Surrogate-model predictions

{"compound": "MoSe₂(0001) with an AlB₂(0001) overlayer", "method": "estimated r2SCAN+rVV10", "remark": "this method failed a lab check: work of separation", "interface separation energy [J m-2]": 0.38}
{"compound": "R-3m Y2C(10-14) on R-3c GaF3(10-14)", "method": "estimated r2SCAN+rVV10", "remark": "this method failed a lab check: work of separation", "interface separation energy [J m-2]": 3.36}
{"compound": "NaTaO₃(010) (orthorhombic perovskite type)–Pt(111) interface", "method": "estimated r2SCAN+rVV10", "remark": "this method failed a lab check: a work of adhesion's change between two substrates", "work of interfacial separation per unit area [J m-2]": 0.87}
{"compound": "CaTiO₃(100) with a body-centered cubic W(110) overlayer", "method": "estimated r2SCAN+rVV10", "remark": "this method failed a lab check: work of separation", "interface separation energy [J m-2]": 2.24}